Formula & Symmetry & Case & Method & Result \\
\hline
MnY2FrSbSe7 & P1 & T/K = 300 & ML-r²SCAN+rVV10 & tunnelling percent of conductivity 20 \\
RuMn2Ge & F-43m & - & ML-r²SCAN & interband ε2 (1.25 eV) 26 \\
V2PdO6 & P-31m & - & ML-r²SCAN & electron mass (in the ab plane) 2.2 m_e \\
Sr12Tl6Zn2Ga7Ag5 & P1 & - & ML-r²SCAN & reflectance (650 nm) 60 % \\